These calculated values have been blurred a little, so none is exact

{"formula": "alpha-Al2O3", "case": "first-neighbour pair formed by the H_i defect and La at a site normally held by Al", "xc": "approximate HSE06", "remark": "the host may rearrange around La_Al–H_i(+3)", "+3/+2 level, VBM-referenced [eV]": -0.06}
{"formula": "wurtzite GaN", "case": "nearest-neighbor pair of In in place of one Ga atom and substitutional Ca on the Ga sublattice", "xc": "approximate HSE06", "binding energy for Ca_Ga(0) + In_Ga(0) → Ca_Ga–In_Ga(0) [eV]": 0.42}
{"formula": "monoclinic ZrO2", "case": "carbon replacing an oxygen atom paired with substitutional calcium on the zirconium sublattice", "xc": "approximate HSE06", "binding energy (positive if they attract) (C_O(+1) + Ca_Zr(-2) → C_O–Ca_Zr(-1)) [eV]": 0.75}